# Approximate values from a learned model for materials that may not exist

- ordered MgSnSb0.5P1.5(100) [C2, No. 5], from the bulk band edges: ML-HSE06 ionization energy 5.58 eV
- RbSmSe2O8(011) [P-1, No. 2], from the bulk band edges: ML-HSE06 (remark: 4f levels left out) ionization energy 8.72 eV
- cadmium orthovanadate(001) [P-1, No. 2], from the bulk band edges: ML-r2SCAN ionization energy 7.21 eV
- hexagonal holmium(III) oxide(01-12), from the bulk band edges: ML-r2SCAN (remark: 4f levels left out) ionization energy 5.40 eV
- Ba2MnF7 [P21/c], (30-2) surface, from the bulk band edges: ML-r2SCAN ionization energy 6.47 eV
- Be3Ca2Se5(100) [I-4m2, No. 119], from the bulk band edges: ML-HSE06 ionization energy 5.46 eV
- ThCrSbO6(11-21) [P-31c, No. 163], from the bulk band edges: ML-r2SCAN+U ionization energy 6.36 eV
- Sr2ZnN2 [Ibam], (010) surface, from the bulk band edges: ML-HSE06 ionization energy 2.69 eV
- Bi2CaO4(1-11) [P1, No. 1], from the bulk band edges: ML-HSE06 ionization energy 5.52 eV
- C12H11N5O(001) [P21, No. 4], from the bulk band edges: ML-r2SCAN ionization energy 5.74 eV
- PdRb2S2(001) [Immm, No. 71], from the bulk band edges: ML-r2SCAN+rVV10 ionization energy 2.01 eV
- CdCs3H5(110) [I4/mcm, No. 140], from the bulk band edges: ML-HSE06 ionization energy 4.05 eV